Compound, Symmetry, Theory, Formation energy [eV/atom]
intermetallic Y6AgGa5, Cmmm, ML-r²SCAN, -0.6
BaLiY3Bi4Se12, P-1, ML-HSEsol, -1.3
Cu5Ni6BiO13 (copper nickel bismuth oxide), Pca21, ML-r2SCAN+U, -1.0
intermetallic Sc3NbZn2, P4/mmm, ML-r²SCAN, -0.2